Q: What does ML-r2SCAN give for IrZnGe<sub>2</sub> (space group Cmcm)?
A: The bulk modulus B is 136 GPa.